{"formula": "amorphous gallium-antimony-tellurium (5 at.% Ga, 62 at.% Sb and 33 at.% Te)", "xc": "ML-r2SCAN with HSE06's shift", "remark": "a learned potential made the glass; this method failed a lab check", "estimated optical band gap (Tauc) [eV]": 0.32}
{"formula": "amorphous Ga46As17Se20Te17", "xc": "ML-DFT (r2SCAN)", "remark": "a learned potential made the glass", "total dielectric constant (electronic + ionic)": 15.5}
{"formula": "Mn5Si3–3C-SiC(110) interface", "xc": "ML-r2SCAN with HSE06 band edges", "remark": "this method failed a lab check", "Schottky barrier height for electrons [eV]": 0.45}
{"formula": "rhombohedral Sr3Mg3Ta2SnO12", "sg": "R3m", "xc": "ML-DFT (r2SCAN)", "remark": "without LO-TO splitting", "top zone-centre optical mode [cm^-1]": 834}